Estimates, from a fitted model

Columns: ML-estimated E_g [eV]; ML-estimated bulk modulus [GPa]; ML-estimated formation enthalpy [eV/atom]; ML-estimated Debye temperature θ_D [K]; ML-estimated volume per atom V₀ [Å³ per atom]
Na₂Se₀.₅₁O₀.₄₉: 2.3, 34.8, -1.3, 341, 19.82
LuPSe₄: 1.9, 33.5, -0.9, 184, 25.9
LiTa₃In₄Se₁₂: 1.1, 34.6, -0.76, 178, 24.9
AgV₂O₅: 1.6, 87, -2.0, 355, 11.93
BaSc2S4: 2.4, 71, -2.3, 344, 22.8
Sr₂P₃Se₅O₁₈ (Pnma, no. 62): 5.1, 43.9, -1.9, 336, 14.01
NdSmZn₂S₅: 2.3, 69, -1.8, 301, 21.1
Ge₀.₅₂₁₃Si₀.₀₂₁₇Sn₀.₄₀₅Mn₀.₀₅₂Te: 0.56, 31.9, -0.26, 173, 29.4
In₁.₈₃Sn₀.₁₇O₃ (Ia3̄, no. 206): 3.6, 176, -1.9, 419, 12.83
Cs5Nb2S4Cl9: 2.4, 14.9, -1.7, 151, 31.1
SrMgB₂O₅: 6.6, 87, -3.0, 485, 11.21
Al₉Tl₅Te₃Se₁₅: 2.1, 24.3, -0.9, 175, 28.5
Rb₂ZrCl₃.₉₆F₀.₀₄Br₂: 3.8, 13.9, -2.1, 159, 31.0
Ag8SiO6: 1.7, 84, -0.73, 194, 14.69
Lu₂Br₄O₁₃: 5.2, 34.7, -0.9, 252, 15.19
La₀.₃Bi₁.₇S₃ (C2/m, no. 12): 0.9, 47.7, -0.61, 212, 25.3
K₀.₀₂₇₅Na₀.₀₈₂₅CrH₀.₁₅O₂.₀₅: 0.76, 157, -2.1, 565, 10.19
CsLu2Cu3Se4.6O0.4: 1.7, 47.9, -1.3, 202, 22.5
SrHBr₀.₃I₀.₇ (P4/nmm, no. 129): 4.4, 22.1, -1.5, 200, 25.4
Cs₂AgBi₀.₆₄Sb₀.₃₆Br₆: 2.1, 23.2, -1.2, 138, 36.1
MgSc₁.₉₄Al₀.₀₆Se₄: 2.3, 66, -1.8, 261, 24.6
Cd0.87Be0.13Te: 1.8, 43.6, -0.49, 166, 31.8
Ce₀.₉La₀.₁Zn₃P₃: 0.44, 74, -0.75, 337, 20.0
CuTiGeS4: 0.69, 70, -0.9, 336, 18.43
NaAl₆InNi₃O₁₄: 3.8, 187, -2.7, 619, 10.06
Cd3As1.31P0.69 (P42/nmc): 0.20, 58, -0.18, 195, 24.6
MgFe2Se4O12: 2.6, 48.3, -1.4, 347, 13.53
LaGeTe3: 0.78, 37.6, -1.0, 179, 32.2
PrK₂BrO₅: 4.1, 44.7, -1.8, 297, 17.31
LiSb₃F₁₀: 5.2, 24.5, -2.5, 235, 15.26
Cs₃Tl₀.₁Pr₁.₉Cl₉: 5.5, 16.5, -2.5, 157, 32.8
BaBiGaLi₂Se₅: 1.6, 38.6, -1.2, 214, 25.4